Approximate values from a learned model for materials that may not exist (not simulated directly):

Calculations on La and Lu on each other's sites in LaLuO3 (Pnma) (charge: 0) with ML-DFT-r2SCAN yield a formation energy of a close antisite pair of 1.8 eV.
Calculations on the bismuth–strontium anti-site defect pair in Bi2Sr5S2 (P4/mmm) (charge: 0) with ML-r2SCAN+rVV10 yield a formation energy of a close antisite pair of 5.3 eV.
With ML-DFT-r2SCAN, we obtain for the calcium–tantalum anti-site defect pair in calciotantite (Ta4CaO11) (charge: 0) a formation energy of a close antisite pair of 3.7 eV.
With ML-DFT-r2SCAN, we obtain for the iron–magnesium anti-site defect pair in FeMnMg6O8 (P4/mmm) (charge: 0) a formation energy of a close antisite pair of 0.1 eV.
With ML-DFT-r2SCAN, we obtain for the lanthanum–silicon anti-site defect pair in ordered LaSn0.25Si0.75 (Cm) (charge: 0) a formation energy of a close antisite pair of 3.5 eV.
With ML-DFT-r2SCAN, we obtain for Al and Y on each other's sites in YAl3O6 (C2/c) (charge: 0) a formation energy of a close antisite pair of 2.7 eV.
With ML-DFT-r2SCAN, we obtain for the nickel–germanium anti-site defect pair in Ni27Ti3PaGe7 (C2/m) (charge: 0) a formation energy of a close antisite pair of 0.7 eV.
Calculations on Ga and Co on each other's sites in Ga19Fe15Co4 (Cmmm) (charge: 0) with ML-DFT-r2SCAN yield a formation energy of a close antisite pair of 0.5 eV.
With ML-DFT-r2SCAN, we obtain for the aluminum–palladium anti-site defect pair in Pt2Pd17Al11Sc2 (Pbam) (charge: 0) a formation energy of a close antisite pair of 1.0 eV.
Calculations on the aluminum–osmium anti-site defect pair in Al2PdOs (P4/mmm) (charge: 0) with ML-DFT-r2SCAN yield a formation energy of a close antisite pair of 2.7 eV.
Calculations on the magnesium–lanthanum anti-site defect pair in Pd7Mg3La3Sr6 (P3m1) (charge: 0) with ML-DFT-r2SCAN yield a formation energy of a close antisite pair of 0.5 eV.
With ML-DFT-r2SCAN, we obtain for the nickel–rhodium anti-site defect pair in Sn2Rh4Ni2B (I4/mmm) (charge: 0) a formation energy of a close antisite pair of 0.1 eV.
Calculations on the indium–strontium anti-site defect pair in GaInSr2O5 (Cmc2_1) (charge: 0) with ML-DFT-r2SCAN yield a formation energy of a close antisite pair of 1.9 eV.
Calculations on the zinc–ruthenium anti-site defect pair in Zn6RuCa2 (P-3m1) (charge: 0) with ML-DFT-r2SCAN yield a formation energy of a close antisite pair of 0.5 eV.
With ML-DFT-r2SCAN, we obtain for Cu and Zn on each other's sites in Cu2Zn7 (P-31m) (charge: 0) a formation energy of a close antisite pair of -0.1 eV.
Calculations on the strontium–platinum anti-site defect pair in PtSr2O4 (I4/mmm) (charge: 0) with ML-DFT-r2SCAN yield a formation energy of a close antisite pair of 4.8 eV.
Calculations on the platinum–germanium anti-site defect pair in Pt3BaGe (P4/nmm) (charge: 0) with ML-DFT-r2SCAN yield a formation energy of a close antisite pair of 2.0 eV.
Calculations on the platinum–vanadium anti-site defect pair in Pt8Cr2V (Immm) (charge: 0) with ML-DFT-r2SCAN yield a formation energy of a close antisite pair of 0.6 eV.
With ML-r2SCAN+rVV10, we obtain for the zinc–tellurium anti-site defect pair in zinc telluride (P6_422) (charge: 0) a formation energy of a close antisite pair of 4.0 eV.
Calculations on the tin–nickel anti-site defect pair in SnNi9Nb2Sc3 (P-4m2) (charge: 0) with ML-DFT-r2SCAN yield a formation energy of a close antisite pair of 1.3 eV.
With ML-DFT-r2SCAN, we obtain for the boron–tin anti-site defect pair in Sn3CaSrB (Pnnm) (charge: 0) a formation energy of a close antisite pair of 2.6 eV.
With ML-r2SCAN+rVV10, we obtain for the lithium–magnesium anti-site defect pair in Sn2AlMg2Li3Te7 (Cmc2_1) (charge: 0) a formation energy of a close antisite pair of 0.2 eV.
Calculations on the aluminum–platinum anti-site defect pair in AlPt2Sr2 (Fdd2) (charge: 0) with ML-DFT-r2SCAN yield a formation energy of a close antisite pair of 1.4 eV.
With ML-DFT-r2SCAN, we obtain for the tin–lanthanum anti-site defect pair in SnLa (Cmcm) (charge: 0) a formation energy of a close antisite pair of 3.8 eV.
With ML-DFT-r2SCAN, we obtain for the aluminum–niobium anti-site defect pair in AlNb4S2P (P-6m2) (charge: 0) a formation energy of a close antisite pair of 2.1 eV.
Calculations on the iridium–zinc anti-site defect pair in ZnIrCa2 (R3m) (charge: 0) with ML-DFT-r2SCAN yield a formation energy of a close antisite pair of 0.7 eV.
Calculations on the carbon–nitrogen anti-site defect pair in Ti3C2N (Immm) (charge: 0) with ML-DFT-r2SCAN yield a formation energy of a close antisite pair of 0.0 eV.
With ML-DFT-r2SCAN, we obtain for the iron–tungsten anti-site defect pair in WFe6O12 (R-3) (charge: 0) a formation energy of a close antisite pair of 1.5 eV.
Calculations on the cobalt–manganese anti-site defect pair in Co3Mn3C (P2/m) (charge: 0) with ML-DFT-r2SCAN yield a formation energy of a close antisite pair of 0.1 eV.
Calculations on the platinum–magnesium anti-site defect pair in MgPtSc (P2_13) (charge: 0) with ML-DFT-r2SCAN yield a formation energy of a close antisite pair of 1.9 eV.
With ML-DFT-r2SCAN, we obtain for the yttrium–boron anti-site defect pair in ScZr3Y2B12 (P6/mmm) (charge: 0) a formation energy of a close antisite pair of 8.8 eV.
With ML-r2SCAN+rVV10, we obtain for the strontium–tin anti-site defect pair in SnSr3O (Pm-3m) (charge: 0) a formation energy of a close antisite pair of 7.7 eV.